| Formula | Symmetry | System | Method | Remark | Result |
|---|---|---|---|---|---|
| CaScSbGa | P4/mmm | - | ML-r2SCAN meta-GGA | - | √⟨v_F²⟩ 6.00 ×10⁵ m/s |
| Fe2Cu3Ni10Pd | P-4m2 | - | ML-r2SCAN meta-GGA | - | N(E_F) including spin-orbit coupling 0.70 per eV per atom |
| monoclinic CrTi₃Se₄ | No. 6 | - | ML-r2SCAN meta-GGA | - | stiffness coefficient c44 58.2 GPa |
| tetragonal ZnGeP₂ | No. 122 | tin-for-germanium substitution (SnGe), in the growth that favours it most | ML-r2SCAN with HSE06 band edges | further charges may be stable | formation energy at the VBM for charge state 0 0.30 eV |